These notes report only estimates from a machine-learned model of what the named methods would give, not calculations or measurements. Some random noise has been added.

ML-predicted r2SCAN+rVV10 | the tantalum(110)/yttrium oxyfluoride (0001) (rhombohedral oxyfluoride type) junction incorporating 3.2e14 atoms/cm² of Mg (remark: this method failed a lab check: a work of adhesion's change between two substrates) | film-substrate work of separation (including relaxation, with the impurity remaining on the surface where it is more stable) | about 0.76 J/m2
Result for lead fluoride (111) (fluorite type) coated with platinum(111), with Cl at 8.3 atoms per nm² at the boundary (remark: this method failed a lab check: a work of adhesion's change between two substrates), ML-predicted r2SCAN+rVV10 level, separation energy per unit area (after relaxation, impurity kept on the side that minimizes the energy): 0.25 J/m2.
The ML-predicted r2SCAN+rVV10 prediction for the work of separation after relaxation of an interface holding O impurities at 6.0e14 cm⁻² between bismuth(0001) and niobium monoxide (110) (niobium monoxide type) (remark: this method has passed no lab check, and failed one on pairs that react) is about 0.63 J/m2.
Property: work of separation (relaxed, with the impurity staying on whichever surface gives the lower energy); system: the interface between platinum(111) and aluminum fluoride (01-12) (rhombohedral trifluoride type) containing P at a coverage of 0.15 ML (remark: this method failed a lab check: a work of adhesion's change between two substrates); ML-predicted r2SCAN+rVV10 value: about 0.34 J/m2.
The ML-predicted r2SCAN+rVV10 result for the relaxed work of separation (cost per unit area of detaching the film, with the impurity on the more favourable face) of CuZn(110) in contact with dinickel silicide (210) (Co2Si type) across an interface containing 8.1e14 atoms/cm² of H (remark: this method has passed no lab check, and failed one on pairs that react) is 2.1 J/m2.
In this work, the work of separation (relaxed, with the impurity staying on whichever surface gives the lower energy) for rhodium(001)/calcium titanate (100) (orthorhombic perovskite type) with 3.7e14 C atoms per square centimetre between film and substrate (remark: not checked against measurements) at the ML-predicted DFT (r2SCAN) level is 0.5 J/m2.
Estimated work of separation (relaxed, with the impurity staying on whichever surface gives the lower energy) for the bismuth(0001)-on-tungsten trioxide (001) (monoclinic tungsten trioxide type) interface carrying 6.5e14 atoms/cm² of O (remark: this method failed a lab check: a work of adhesion's change between two substrates) (ML-predicted r2SCAN+rVV10): 0.4 J/m2.
Entry for the interface between Cu3Au(111) and titanium disilicide (111) (C49 structure) containing H at 0.17 monolayer coverage (remark: this method has passed no lab check, and failed one on pairs that react): ML-predicted r2SCAN+rVV10 relaxed work of separation = 2.2 J/m2.
For the relaxed film-substrate work of separation of gold(111) on Ta-ended ditantalum nitride (0001) (ε-Fe2N type) with an amount of Zr equivalent to 1 ML trapped beneath the film (remark: this method has passed no lab check, and failed one on pairs that react), ML-predicted r2SCAN+rVV10 yields 3.8 J/m2.
System: tin(100) in contact with cobalt disilicide (111) (fluorite type) across an interface containing an amount of N equivalent to 1/4 ML (remark: this method has passed no lab check, and failed one on pairs that react); functional: ML-predicted r2SCAN+rVV10; interfacial work of separation: 2.0 J/m2.
The ML-predicted DFT (r2SCAN) value of the relaxed interfacial work of separation for tungsten(110) on zirconia(110) (polar orthorhombic hafnia structure) with 13.5 atoms of Cl per square nanometre trapped beneath the film (remark: not checked against measurements) is 0.61 J/m2.
Within ML-predicted DFT (r2SCAN), the relaxed adhesion energy (work per area to split the interface, minimized over which surface keeps the impurity) for an interface holding O at a coverage of 0.28 ML between nickel monoaluminide (110) and nickel monosilicide (111) (MnP type) (remark: not checked against measurements) comes to 1.88 J/m2.
The ML-predicted r2SCAN+rVV10 data give the work of separation for an interface holding 14.0 Zr atoms per square nanometre between lead(001) and TiO2-ended strontium titanate (001) (cubic perovskite type) (remark: this method failed a lab check: a work of adhesion's change between two substrates) as 2.56 J/m2.
Method: ML-predicted DFT (r2SCAN); property: relaxed separation work; structure: zirconium carbide (001) (rock salt type) coated with Al3Sc(111), with 0.90 ML of F at the boundary (remark: not checked against measurements); value: 1.4 J/m2.
In the case of the Pt3Sn(111)-on-yttrium disilicate (110) (thortveitite type) interface carrying H at 1/2 monolayer coverage (remark: not checked against measurements), the interfacial work of separation from ML-predicted DFT (r2SCAN) is about 0.48 J/m2.
